ML-r2SCAN+U predicts that the (11-3) facet of monoclinic MgCoMn3O8 (space group C2/m, No. 12) has an ionization potential of 6.2 eV.
ML-DFT-r2SCAN gives the (111) facet of cubic CaI2 (space group Fm-3m, No. 225) an ionization potential of 6.7 eV.
ML-r2SCAN+rVV10 predicts that the (010) facet of monoclinic InHfSbS5 (space group Cm, No. 8) has an ionization potential of 6.0 eV.
ML-DFT-r2SCAN gives the (001) facet of monoclinic Ca2HfZrS6 (space group P21/c, No. 14) an ionization potential of 5.9 eV.
ML-DFT-r2SCAN gives the (10-1) facet of monoclinic Ca2Y3ScTe8 (space group Pm, No. 6) an ionization potential of 5.1 eV.
ML-r2SCAN+rVV10 predicts that the (102) surface of AgCd2AlTe4 (space group I-42m) has an ionization potential of 5.5 eV.
ML-r2SCAN+rVV10 gives the (001) facet of monoclinic Ca4TeO3 (space group P21/m, No. 11) an ionization potential of 3.8 eV.
ML-r2SCAN+rVV10 gives the (001) surface of Sr2AsF (space group I41/amd) an ionization potential of 3.2 eV.
ML-r2SCAN+rVV10 predicts that the (100) facet of monoclinic Li3UV2S6 (space group C2/m, No. 12) has an ionization potential of 4.1 eV.
ML-DFT-r2SCAN gives the (121) facet of orthorhombic K4TiAg4Sn3Te12 (space group Pbca, No. 61) an ionization potential of 4.7 eV.
ML-r2SCAN+rVV10 gives the (100) facet of triclinic BePtBr6 (space group P1, No. 1) an ionization potential of 7.0 eV.
ML-r2SCAN+rVV10 gives the (101) surface of LaCrSe3 (space group Pnma) an ionization potential of 5.3 eV.
ML-DFT-r2SCAN gives the (100) facet of monoclinic Ca3Ge8N14 (space group P21/c, No. 14) an ionization potential of 4.7 eV.
ML-DFT-r2SCAN predicts that the (001) facet of tetragonal BaNd2Cr2O7 (space group I4/mmm, No. 139) (remark: 4f levels left out) has an ionization potential of 2.9 eV.
ML-DFT-r2SCAN predicts that the (121) facet of tetragonal Sr2CaMoO6 (space group I4/m, No. 87) has an ionization potential of 5.5 eV.
ML-r2SCAN+rVV10 predicts that the (001) surface of Ba3Al2O6 (space group I4/mmm) has an ionization potential of 3.1 eV.